Machine-learning estimates for materials that may not exist (not first-principles results).

Nb2CS2/single-layer SnO contact | ML-r2SCAN+rVV10 | work of adhesion W_adh for rigid separation: 0.27 J/m2
monolayer InSe on Zn(0001) | ML-r2SCAN+rVV10 | work of adhesion W_adh for rigid separation: 0.35 J/m2
NbS2/single-layer SnO contact | ML-r2SCAN+rVV10 | work of adhesion W_adh for rigid separation: 0.30 J/m2
Sc (0001)/single-layer Bi2Te3 contact | ML-r2SCAN+rVV10 | work of adhesion W_adh for rigid separation: 3.70 J/m2